{"formula": "Sc3AlB3SbO13", "sg": "Cmcm, #63", "case": "paired Sb-on-Sc and Sc-on-Sb antisites, charge: 0", "xc": "ML-r2SCAN meta-GGA", "E_f (close antisite pair) [eV]": 1.57}
{"formula": "RbAlTe2", "sg": "I4/mcm", "case": "Rb and Al on each other's sites, charge: 0", "xc": "ML-r2SCAN meta-GGA", "E_f (close antisite pair) [eV]": 4.04}
{"formula": "K2Cr2SnS6", "sg": "C2/m, #12", "case": "paired Cr-on-Sn and Sn-on-Cr antisites, charge: 0", "xc": "ML-r2SCAN meta-GGA", "E_f (close antisite pair) [eV]": 0.67}
{"formula": "NaYbAlSiHg2", "sg": "P-3c1", "case": "Hg and Si on each other's sites, charge: 0", "xc": "ML-r2SCAN meta-GGA", "E_f (close antisite pair) [eV]": 0.24}
{"formula": "SrPd4Ga8", "sg": "R32", "case": "Pd and Ga on each other's sites, charge: 0", "xc": "ML-r2SCAN meta-GGA", "E_f (close antisite pair) [eV]": 0.95}
{"formula": "CdGa2S4", "sg": "C2/m", "case": "S and Cd on each other's sites, charge: 0", "xc": "ML-r²SCAN+rVV10", "E_f (close antisite pair) [eV]": 3.37}
{"formula": "Mn15Ni16Ag", "sg": "Fm-3m, #225", "case": "paired Ag-on-Ni and Ni-on-Ag antisites, charge: 0", "xc": "ML-r2SCAN meta-GGA", "E_f (close antisite pair) [eV]": 0.17}
{"formula": "Nb5CoGa2", "sg": "I4/mcm, #140", "case": "paired Nb-on-Co and Co-on-Nb antisites, charge: 0", "xc": "ML-r2SCAN meta-GGA", "E_f (close antisite pair) [eV]": 1.29}
{"formula": "Ba4Pd15Pt5", "sg": "C2/m, #12", "case": "paired Ba-on-Pt and Pt-on-Ba antisites, charge: 0", "xc": "ML-r2SCAN meta-GGA", "E_f (close antisite pair) [eV]": 2.70}
{"formula": "Ru2SiO5", "sg": "Fddd, #70", "case": "paired Si-on-Ru and Ru-on-Si antisites, charge: 0", "xc": "ML-r²SCAN+U", "E_f (close antisite pair) [eV]": 3.13}
{"formula": "Al2TeO6", "sg": "P321, #150", "case": "paired Al-on-Te and Te-on-Al antisites, charge: 0", "xc": "ML-r2SCAN meta-GGA", "E_f (close antisite pair) [eV]": 2.99}
{"formula": "Pr3RuO7", "sg": "Amm2, #38", "case": "paired Ru-on-Pr and Pr-on-Ru antisites, charge: 0", "xc": "ML-r2SCAN meta-GGA", "E_f (close antisite pair) [eV]": 3.21}
{"formula": "Si5Ni2Al3", "sg": "Cmcm, #63", "case": "paired Al-on-Ni and Ni-on-Al antisites, charge: 0", "xc": "ML-r2SCAN meta-GGA", "E_f (close antisite pair) [eV]": 1.48}
{"formula": "Mg5Ga3", "sg": "Fmmm, #69", "case": "paired Ga-on-Mg and Mg-on-Ga antisites, charge: 0", "xc": "ML-r2SCAN meta-GGA", "E_f (close antisite pair) [eV]": 0.50}
{"formula": "Hf3InN", "sg": "Pm-3m, #221", "case": "paired In-on-Hf and Hf-on-In antisites, charge: 0", "xc": "ML-r2SCAN meta-GGA", "E_f (close antisite pair) [eV]": 2.28}
{"formula": "W3N", "sg": "R-3c, #167", "case": "paired N-on-W and W-on-N antisites, charge: 0", "xc": "ML-r2SCAN meta-GGA", "E_f (close antisite pair) [eV]": 7.96}
{"formula": "NaReSiO6", "sg": "P2_1/c, #14", "case": "paired Na-on-Si and Si-on-Na antisites, charge: 0", "xc": "ML-r2SCAN meta-GGA", "E_f (close antisite pair) [eV]": 3.97}
{"formula": "Ca2Ag4In3", "sg": "Cmmm", "case": "Ag and In on each other's sites, charge: 0", "xc": "ML-r2SCAN meta-GGA", "E_f (close antisite pair) [eV]": 0.12}
{"formula": "TiCs3Te6", "sg": "P6_322, #182", "case": "paired Cs-on-Ti and Ti-on-Cs antisites, charge: 0", "xc": "ML-r2SCAN meta-GGA", "E_f (close antisite pair) [eV]": 2.35}
{"formula": "Zr8GeSi7", "sg": "P-1, #2", "case": "paired Ge-on-Si and Si-on-Ge antisites, charge: 0", "xc": "ML-r2SCAN meta-GGA", "E_f (close antisite pair) [eV]": 0.02}
{"formula": "YbLu2Po4", "sg": "P2/m, #10", "case": "paired Po-on-Lu and Lu-on-Po antisites, charge: 0", "xc": "ML-r2SCAN meta-GGA", "E_f (close antisite pair) [eV]": 5.17}
{"formula": "Pd8AlSb2", "sg": "C2/m, #12", "case": "paired Pd-on-Sb and Sb-on-Pd antisites, charge: 0", "xc": "ML-r2SCAN meta-GGA", "E_f (close antisite pair) [eV]": 1.68}
{"formula": "Cu3Au3F16", "sg": "P2_1/c, #14", "case": "paired Cu-on-F and F-on-Cu antisites, charge: 0", "xc": "ML-r²SCAN+rVV10", "E_f (close antisite pair) [eV]": 2.98}
{"formula": "Y3Sn13B2", "sg": "P6/mmm, #191", "case": "paired B-on-Sn and Sn-on-B antisites, charge: 0", "xc": "ML-r2SCAN meta-GGA", "E_f (close antisite pair) [eV]": 2.49}